ML estimates for known or invented materials (not simulated directly)

According to ML-r2SCAN with HSE06's shift, amorphous 63.6SiO₂·11.6La₂O₃·20.8ZrO₂·4B₂O₃ (remark: a learned potential made the glass; this method failed a lab check) has a predicted Tauc optical gap of 6.0 eV.
According to ML-r2SCAN with HSE06's shift, amorphous 40.8In₂O₃·40.8HfO₂·18.3SiO₂ (remark: a learned potential made the glass; this method failed a lab check) has a predicted Tauc optical gap of 3.3 eV.